ML estimates for known or invented materials (not first-principles results):

When BaIn2Te2Se2 in I422 is calculated with ML-HSE06, the electronic contribution to the dielectric constant is 6.5.
We ran ML-PBEsol+U on K7Ba5Cu7O12 in No. 38 and found that its electronic contribution to the dielectric constant is 4.0.